Rough figures, taken from calculations and perturbed at random

approximate HSE06 predicts that a single Bi atom replacing Si and Sn on the Si sublattice side by side in silicon has a binding energy in the neutral charge state of -0.46 eV.

approximate HSE06 predicts that substitutional Zn on the Al site and the C-on-O substitution side by side in alpha-Al2O3 has a fixed-charge binding energy for C_O(+2) + Zn_Al(-1) → C_O–Zn_Al(+1) of 1.56 eV.